Surrogate-model predictions

Pm3̄m SrHg (110)/R3̄m Ba₃V₂O₈ (011̄2) interface
functional: ML-estimated r2SCAN+rVV10
remark: this method failed a lab check: work of separation
work of separation: 1.11 J/m²

I4/mmm TiAl₃ (001)/Fm3̄m TiN (100) interface
functional: ML-estimated r2SCAN+rVV10
work of separation: 2.05 J/m²

I4/mmm SnF₄ (001)/R3̄m CuGaO₂ (011̄2) interface
functional: ML-estimated r2SCAN+rVV10
work of separation: 0.47 J/m²

I4/mcm Co2B(110) on R-3m RbTbSe2(11-20)
functional: ML-estimated r2SCAN+rVV10
remark: this method failed a lab check: work of separation
work of separation: 1.62 J/m²

Fm-3m Th(111) on P63/mmc Ti2AlN(10-10)
functional: ML-estimated r2SCAN+rVV10
work of separation: 2.07 J/m²

Ca (111) on a ZnAl₂O₄ (001) substrate
functional: ML-estimated r2SCAN+rVV10
remark: this method failed a lab check: a work of adhesion's change between two substrates
work of separation: 1.62 J/m²

P6₃/mmc AgCoO₂ (0001)/R3̄c RhF₃ (0001) interface
functional: ML-estimated r2SCAN+rVV10
work of separation: 2.36 J/m²

P6₃/mmc Ti₂AlN (0001)/Fm3̄m BaTe (100) interface
functional: ML-estimated r2SCAN+rVV10
remark: this method failed a lab check: work of separation
work of separation: 1.39 J/m²

CuZn (110) on a Ta₂O₅ (110) substrate
functional: ML-estimated r2SCAN+rVV10
remark: this method failed a lab check: a work of adhesion's change between two substrates
work of separation: 0.93 J/m²

La (111) on a S-terminated Ti₂SC (0001) substrate
functional: ML-estimated r2SCAN+rVV10
remark: this method has passed no lab check, and failed one on pairs that react
work of separation: 2.85 J/m²

F4̄3m HfPdSn (100)/F4̄3m ZnTe (100) interface
functional: ML-estimated r2SCAN+rVV10
work of separation: 1.8 J/m²

Pm3̄m MgAg (110)/Fd3̄m Ag₂MoO₄ (110) interface
functional: ML-estimated r2SCAN+rVV10
remark: this method failed a lab check: work of separation
work of separation: 2.09 J/m²

P4/mmm FePt(101) on P42/mnm TiO2(101)
functional: ML-estimated r2SCAN+rVV10
remark: this method failed a lab check: work of separation
work of separation: 1.74 J/m²

P6̄m2 WN (101̄0)/F4̄3m ScAuSn (100) interface
functional: ML-estimated r2SCAN+rVV10
remark: this method failed a lab check: work of separation
work of separation: 1.39 J/m²

Fd3̄m NdPt₂ (110)/Pnma CaSnO₃ (001) interface
functional: ML-estimated r2SCAN+rVV10
remark: this method failed a lab check: work of separation
work of separation: 2.44 J/m²

P6₃/mmc Ru (101̄0)/I4̄2d MgGeAs₂ (001) interface
functional: ML-estimated r2SCAN+rVV10
remark: this method failed a lab check: work of separation
work of separation: 3.09 J/m²